Machine-learning estimates, not calculations

1. TiSi2(010) (Cmcm) grown on cubic Fe(100): ML-predicted r2SCAN+rVV10 interfacial work of separation 4.28 J m-2
2. fcc Pb(111) grown on cuprite Cu2O(111): ML-predicted r2SCAN+rVV10 (remark: this method failed a lab check: work of separation) interfacial work of separation 1.21 J m-2
3. cubic MgSe2(110) grown on half-Heusler YPtSb(110): ML-predicted r2SCAN+rVV10 interfacial work of separation 1.65 J m-2
4. tetragonal MnAl(001) grown on cubic LuS(100): ML-predicted r2SCAN+rVV10 interfacial work of separation 1.96 J m-2
5. hexagonal LiPd(10-11) grown on trigonal GeO2(10-10): ML-predicted r2SCAN+rVV10 (remark: this method failed a lab check: work of separation) interfacial work of separation 3.39 J m-2
6. hexagonal Tc(0001) grown on hexagonal Ti(0001): ML-predicted r2SCAN+rVV10 interfacial work of separation 5.37 J m-2
7. Pnma HfSi(001) on Cmcm Pd3Te2(021): ML-predicted r2SCAN+rVV10 interfacial work of separation 2.55 J m-2
8. tetragonal TiAlN2(001) [rock salt (100)] grown on cubic KMgF3(100): ML-predicted r2SCAN+rVV10 (remark: this method failed a lab check: work of separation) interfacial work of separation 1.77 J m-2
9. fcc Au(100) grown on orthorhombic BaMgF4(010): ML-predicted r2SCAN+rVV10 (remark: this method failed a lab check: work of separation) interfacial work of separation 0.44 J m-2
10. Rh(111) deposited on corundum-type Al2O3(01−12): ML-predicted r2SCAN+rVV10 (remark: this method failed a lab check: a work of adhesion's change between two substrates) interfacial work of separation 1.58 J m-2
11. cubic LiZn(110) grown on cubic SrCl2(111): ML-predicted r2SCAN+rVV10 (remark: this method failed a lab check: work of separation) interfacial work of separation 0.34 J m-2
12. hexagonal SrP(10-10) grown on orthorhombic Cu2CdGeS4(010): ML-predicted r2SCAN+rVV10 interfacial work of separation 1.01 J m-2